Machine-learning estimates, not calculations

{"compound": "Zr(0001) on WO2(111) (tugarinovite structure)", "method": "estimated r2SCAN+rVV10", "remark": "this method has passed no lab check, and failed one on pairs that react", "interface separation energy [J/m²]": 3.4}
{"compound": "Cu2SnTe3 (010)/Ta2Se3 (10-1)", "method": "estimated r2SCAN+rVV10", "work of separation per unit area [J/m²]": 0.3}